{"formula": "ordered Pd3In0.5Al0.5", "sg": "P4/mmm", "xc": "ML-r2SCAN", "elastic constant (C44) [GPa]": 74.9}
{"formula": "Mn2FeH8N2F12", "sg": "P1", "xc": "ML-r2SCAN+U", "elastic constant (C44) [GPa]": 16.0}
{"formula": "Ni3Sn2S2", "sg": "R-3m", "xc": "ML-r2SCAN", "elastic constant (C44) [GPa]": 39.2}
{"formula": "La5Zn7CuNi2", "sg": "Amm2", "xc": "ML-r2SCAN", "elastic constant (C44) [GPa]": 23.5}